Surrogate-model predictions

formula  symmetry  case  theory  remark  result
In0.5Ga0.5As, with In and Ga in alternate (001) planes (the real alloy is mostly random)  -  Mg on In's site next to Na on Ga's site  estimated HSE06  shallow levels aren't counted  transition level above valence band (0/-1) 0.14 eV
ZrO2  P21/c  Sn migration by the interstitial mechanism, monoclinic, charge +2  ML-HSE06  -  migration enthalpy 2.37 eV
wurtzite ZnO  -  complex of the Al-on-Zn substitution and Sc substituting for Zn at nearest-neighbour separation  ML-estimated HSE06  -  pair binding energy at total charge +2 -0.45 eV
c-BN  -  nearest-neighbour pair of the S-on-N substitution and a single As atom replacing B  estimated HSE06  -  binding energy, neutral complex from neutral partners 0.99 eV
cubic BAs  F-43m  Zr_B substitutional defect next to Zn at a site normally held by B  estimated HSE06  -  binding energy, neutral complex from neutral partners 2.27 eV
Ge  Fd-3m  interstitial P diffusion, diamond-cubic, charge +1  ML-predicted r2SCAN  -  hopping barrier for long-range diffusion 0.44 eV
anatase TiO2  -  N on O's site next to Sb on Ti's site  ML-estimated HSE06  -  fixed-charge binding energy for N_O(-1) + Sb_Ti(+1) → N_O–Sb_Ti(0) 0.28 eV
β-Ga2O3  -  Cl on O's site next to Mo on Ga's site  ML-estimated HSE06  -  stabilization energy of the pair in Cl_O(+1) + Mo_Ga(+1) → Cl_O–Mo_Ga(+2) -0.56 eV
α-quartz SiO2  -  nearest-neighbour pair of substitutional Sr on the Si site and C on the Si sublattice  ML-estimated HSE06  -  binding energy (Fermi level at mid-gap) 1.33 eV
zinc-blende GaAs  -  one Na atom in an interstitial position as a nearest neighbour of substitutional Te on the As site  ML-estimated HSE06  -  neutral binding energy -0.14 eV
2H-AlN  -  complex of a titanium-for-aluminum substitution and a vanadium interstitial defect  surrogate HSE  -  Eb (positive means attraction) for Ti(Al)× + vanadiumᵢ• -> (Ti(Al)–vanadiumᵢ)• 0.9 eV
rutile SnO2  -  Cu atom at an interstitial site beside Al in place of one Sn atom  surrogate HSE06  shallow levels aren't counted  +2/+1 thermodynamic level (from VBM) 0.62 eV
C  Fd-3m  substitutional K on the C sublattice paired with Sn in place of one C atom  ML-predicted HSE06  shallow levels aren't counted  ε(0/-1) above the valence band maximum 1.99 eV
HfO2  -  N on O moving with a neighbouring V_O with charge +3, monoclinic  ML-estimated r2SCAN  -  migration barrier 1.87 eV
HfSiO4  I41/amd  1NN complex of one Si atom in an interstitial position with an extra F atom between lattice sites  ML-HSE06  -  binding energy (positive if they attract) (F_i(-1) + Si_i(+4) → F_i–Si_i(+3)) 2.37 eV
Hf0.5Zr0.5O2 in hafnia's polar orthorhombic form, with Hf and Zr in alternate (001) planes  -  W_Zr-Y_Hf complex  ML-estimated HSE06  shallow levels aren't counted  position of the -1/-2 level above the VBM 4.94 eV
4H-SiC  P63mc  nearest-neighbor pair of O replacing a C atom and I replacing a C atom  ML-estimated HSE06  -  defect-pair binding energy for I_C(+3) + O_C(+2) → I_C–O_C(+5) -2.01 eV
AlAs  F-43m  Br_As-V_As pair with charge +1, zinc-blende  surrogate HSE06  -  migration barrier 2.63 eV
ceria (CeO2)  -  nearest-neighbour configuration of Ga on the Ce sublattice and the Zr-on-Ce substitution  ML-estimated HSE06  -  binding energy (attraction positive) for Ga_Ce(0) + Zr_Ce(0) → Ga_Ce–Zr_Ce(0) 0.41 eV
crystalline InGaZnO4, with Ga and Zn ordered in rows  -  nearest-neighbour pair of one Fe atom in an interstitial position and interstitial F  surrogate HSE06  -  energy gain upon F_i(-1) + Fe_i(+2) → F_i–Fe_i(+1) 1.26 eV
silicon  -  iodine atom occupying a silicon site paired with a carbon atom at an interstitial site  estimated HSE06  -  binding energy (positive if they attract) (I_Si(0) + C_i(-1) → I_Si–C_i(-1)) 1.69 eV
theta-Al2O3  C2/m  single F atom replacing O adjacent to one Zr atom in place of a host Al atom  estimated HSE06  shallow levels aren't counted  position of the 0/-1 level above the VBM 5.89 eV
Si$_{2}$N$_{2}$O  Cmc2$_{1}$, orthorhombic  fluorine-for-nitrogen substitution complexed with vanadium at an interstitial site  estimated HSE06  shallow levels aren't counted  charge-state transition level (+1/0) referenced to the VBM 4 eV
hexagonal La2O3  -  F_O-Sr_La pair  ML-predicted HSE06  -  charge-conserving binding energy for F_O(+1) + Sr_La(0) → F_O–Sr_La(+1) 0.23 eV
wurtzite GaN  -  Mn on Ga's site next to Mn on Ga's site  estimated HSE06  shallow levels aren't counted  E(+2/+1) − E_VBM 0.47 eV
bixbyite Sc2O3  -  C at a site normally held by O and the In-on-Sc substitution on neighbouring sites  ML-estimated HSE06  shallow levels aren't counted  thermodynamic charge transition level (+1/0) from the valence band 3.07 eV